# Values estimated by a neural network for possibly hypothetical materials (not calculations)

Within ML-r2SCAN+rVV10, C₈H₆Br₄CuN₄ (P2₁/c) is found to have a hole mass of 7.9 m_e.
Within ML-r2SCAN meta-GGA, Ti₄CrZn₃ (P4/mmm) is found to have a predicted band gap of 0.00 eV.
Within ML-r2SCAN meta-GGA, Se at infinite dilution in fcc elemental magnesium is found to have a heat of solution from its element of -0.84 eV.
C2/m Gd3BiO3(100) on I-4 ZnAl2Se4(001), fit 2 was studied in ML-r2SCAN+rVV10 with HSE06 band edges (remark: 4f levels left out), where its valence offset (film less substrate) equals 2.84 eV.